Properties predicted by machine learning (not calculations).

We ran ML-DFT-r2SCAN on Hf₆Ta₃Be₂AlC₁₂ (P6̄) (remark: without LO-TO splitting) and found that its highest-frequency Γ mode without LO–TO splitting is 876 1/cm. We ran ML-r2SCAN+rVV10 on SrAgTe2 (P3m1) (remark: without LO-TO splitting) and found that its highest-frequency Γ mode without LO–TO splitting is 160 1/cm. We ran ML-DFT-r2SCAN on TbScS3 (Pnma) (remark: without LO-TO splitting) and found that its highest-frequency Γ mode without LO–TO splitting is 366 1/cm. We ran ML-r2SCAN+rVV10 on KRb₂In₂I₃Br₆ (P1̄) (remark: without LO-TO splitting) and found that its highest-frequency Γ mode without LO–TO splitting is 222 1/cm. We ran ML-DFT-r2SCAN on Cs₃AlO₃ (P4bm) (remark: without LO-TO splitting) and found that its highest-frequency Γ mode without LO–TO splitting is 768 1/cm. When GeV₂O₆ (C2/m) is calculated with ML-r2SCAN+rVV10 (remark: without LO-TO splitting), the highest-frequency Γ mode without LO–TO splitting is 820 1/cm. We ran ML-DFT-r2SCAN on MnAl4Cr2GeO13 (P1) (remark: without LO-TO splitting) and found that its highest-frequency Γ mode without LO–TO splitting is 793 1/cm. When Sc5CS5 (C2/m) is calculated with ML-r2SCAN+rVV10 (remark: without LO-TO splitting), the highest-frequency Γ mode without LO–TO splitting is 479 1/cm. We ran ML-DFT-r2SCAN on Pb₂O(SO₄) (C2/m) (remark: without LO-TO splitting) and found that its highest-frequency Γ mode without LO–TO splitting is 1120 1/cm. When Bi18MoW2O36 (P21) is calculated with ML-DFT-r2SCAN (remark: without LO-TO splitting), the highest-frequency Γ mode without LO–TO splitting is 899 1/cm. When Mg₂ZnTa₂O₈ (C2) is calculated with ML-r2SCAN+U (remark: without LO-TO splitting), the highest-frequency Γ mode without LO–TO splitting is 820 1/cm. We ran ML-DFT-r2SCAN on Ba₆NbPo₈ (Fm3̄m) (remark: without LO-TO splitting) and found that its highest-frequency Γ mode without LO–TO splitting is 132 1/cm. When MgBeO₂ (Pna2₁) is calculated with ML-DFT-r2SCAN (remark: without LO-TO splitting), the highest-frequency Γ mode without LO–TO splitting is 828 1/cm. When Ni2GaSbO6 (R3) is calculated with ML-DFT-r2SCAN (remark: without LO-TO splitting), the highest-frequency Γ mode without LO–TO splitting is 700 1/cm. We ran ML-r2SCAN+rVV10 on Ti2MnGeTe3O3 (Imm2) (remark: without LO-TO splitting) and found that its highest-frequency Γ mode without LO–TO splitting is 561 1/cm. When C₈H₉NO₉Zn (P1̄) is calculated with ML-r2SCAN+rVV10 (remark: without LO-TO splitting), the highest-frequency Γ mode without LO–TO splitting is 3611 1/cm. When LaIn₅ (Immm) is calculated with ML-DFT-r2SCAN (remark: without LO-TO splitting), the highest-frequency Γ mode without LO–TO splitting is 157 1/cm. We ran ML-DFT-r2SCAN on B₃SiN₄F (Pnma) (remark: without LO-TO splitting) and found that its highest-frequency Γ mode without LO–TO splitting is 1517 1/cm. We ran ML-HSE06+D3 on Br₂AsP (R3m) (remark: without LO-TO splitting) and found that its highest-frequency Γ mode without LO–TO splitting is 466 1/cm. When BaAg₂S₂ (I4₁/amd) is calculated with ML-DFT-r2SCAN (remark: without LO-TO splitting), the highest-frequency Γ mode without LO–TO splitting is 335 1/cm. When NiCN₂ (P6₃/mmc) is calculated with ML-DFT-r2SCAN (remark: without LO-TO splitting), the highest-frequency Γ mode without LO–TO splitting is 2166 1/cm. When La(OH)₃ (P6₃/m) is calculated with ML-DFT-r2SCAN (remark: without LO-TO splitting), the highest-frequency Γ mode without LO–TO splitting is 3775 1/cm. We ran ML-HSEsol on Cs2Se (R-3c) (remark: without LO-TO splitting) and found that its highest-frequency Γ mode without LO–TO splitting is 113 1/cm. When Ca₆InSe₃N₃ (P1) is calculated with ML-r2SCANh (remark: without LO-TO splitting), the highest-frequency Γ mode without LO–TO splitting is 577 1/cm. When Ba₂MoO₅ (Pnma) is calculated with ML-DFT-HSE06 (remark: without LO-TO splitting), the highest-frequency Γ mode without LO–TO splitting is 868 1/cm. We ran ML-DFT-r2SCAN on Na₆Sr₃CaTa₂N₈ (Pnnm) (remark: without LO-TO splitting) and found that its highest-frequency Γ mode without LO–TO splitting is 837 1/cm. When RbFeV2O7 (C2) is calculated with ML-r2SCAN+U (remark: without LO-TO splitting), the highest-frequency Γ mode without LO–TO splitting is 968 1/cm. We ran ML-DFT-HSE06 on BaGd4Ti4O15 (P3c1) (remark: without LO-TO splitting) and found that its highest-frequency Γ mode without LO–TO splitting is 817 1/cm. When Sc₃Ir₄Au (R3̄m) is calculated with ML-DFT-r2SCAN (remark: without LO-TO splitting), the highest-frequency Γ mode without LO–TO splitting is 286 1/cm. We ran ML-DFT-r2SCAN on SrCaPbMoO₆ (Pc) (remark: without LO-TO splitting) and found that its highest-frequency Γ mode without LO–TO splitting is 789 1/cm. When Ba₂MoN₃ (P1̄) is calculated with ML-DFT-r2SCAN (remark: without LO-TO splitting), the highest-frequency Γ mode without LO–TO splitting is 850 1/cm. When Al₃Ta (P4/mmm) is calculated with ML-DFT-r2SCAN (remark: without LO-TO splitting), the highest-frequency Γ mode without LO–TO splitting is 370 1/cm.